A fitted model's guesses for known or invented materials (not first-principles results)

ML-r2SCAN meta-GGA run on orthorhombic Sc2Mg3Sn (space group Cmcm) finished: interband part of Im ε(ω) at a photon energy of 5 eV = 7.76
ML-r2SCAN meta-GGA run on Sr2PtLa3 (space group Fmmm) finished: interband part of Im ε(ω) at a photon energy of 5 eV = 4.00
ML-r2SCAN meta-GGA run on hexagonal Sc3RhPtSi3Ge (space group P-6) finished: interband part of Im ε(ω) at a photon energy of 5 eV = 10.0
ML-r2SCAN meta-GGA run on cubic Ti2NbRe (space group F-43m) finished: interband part of Im ε(ω) at a photon energy of 5 eV = 14.6
ML-r2SCAN meta-GGA run on orthorhombic ZrMgAg (space group Cmcm) finished: interband part of Im ε(ω) at a photon energy of 5 eV = 5.20
ML-r2SCAN meta-GGA run on hexagonal FeCo4Be5 (space group P63cm) finished: interband part of Im ε(ω) at a photon energy of 5 eV = 7.07
ML-r2SCAN meta-GGA run on V3Ni4Si2 (space group P-62m) finished: interband part of Im ε(ω) at a photon energy of 5 eV = 8.17
ML-r2SCAN meta-GGA run on hexagonal La12Co2Cu3P6Au3 (space group P-6m2) finished: interband part of Im ε(ω) at a photon energy of 5 eV = 8.07